Approximate values from a learned model for known or invented materials.

We ran ML-r²SCAN on SrCoPF (No. 129) and found that its imaginary part of the interband dielectric function at 3 eV is 4.9.
When intermetallic CaCu4Au (No. 123) is calculated with ML-r²SCAN, the imaginary part of the interband dielectric function at 3 eV is 7.3.
When La3Pd6Ru4Pt5S (No. 160) is calculated with ML-r²SCAN, the imaginary part of the interband dielectric function at 3 eV is 16.
We ran ML-r²SCAN on intermetallic ScAu8Zn2 (No. 12) and found that its imaginary part of the interband dielectric function at 3 eV is 11.